Machine-learning estimates, not calculations

With ML-DFT-HSE06, we obtain for interstitial Na next to interstitial vanadium (V, which isn't a vacancy) in diamond cubic Si (Fd-3m) a binding energy (positive if they attract) (Fermi level at the valence band's top) of -0.5 eV.